Machine-learning estimates, not calculations

When the Pt₂Si₃ (101̄0)/GaAs (100) interface is calculated with ML-estimated r2SCAN+rVV10 (remark: this method failed a lab check: work of separation), the work of separation is 1.58 J/m².